ML estimates

According to ML-r2SCAN with HSE06 band edges, InGaAs2 (001) with a PdZn overlayer (remark: this method failed a lab check) has an n-type Schottky barrier height of 0.0 eV.

At the ML-r2SCAN with HSE06 band edges level, InAlP2 (001) with a Pd5In3 overlayer (remark: this method failed a lab check) shows an n-type Schottky barrier height of 1.2 eV.

According to ML-r2SCAN with HSE06 band edges, Si (110) with a Sc5Sn3 overlayer (remark: this method failed a lab check) has an n-type Schottky barrier height of 0.3 eV.

At the ML-r2SCAN with HSE06 band edges level, GaP (110) with a Ta2B overlayer (remark: this method failed a lab check) shows an n-type Schottky barrier height of 1.0 eV.

At the ML-r2SCAN with HSE06 band edges level, CdSe (0001) with a TaRu overlayer (remark: this method failed a lab check) shows an n-type Schottky barrier height of -0.4 eV.

According to ML-r2SCAN with HSE06 band edges, Ta2Ni on α-Ga2O3(0001) (remark: this method failed a lab check) has an n-type Schottky barrier height of 0.1 eV.

According to ML-r2SCAN with HSE06 band edges, InGaP2 (110) with an YPd3 overlayer (remark: this method failed a lab check) has an n-type Schottky barrier height of 0.9 eV.

At the ML-r2SCAN with HSE06 band edges level, ScRh3 on GaP(001) (remark: this method failed a lab check) shows an n-type Schottky barrier height of 1.0 eV.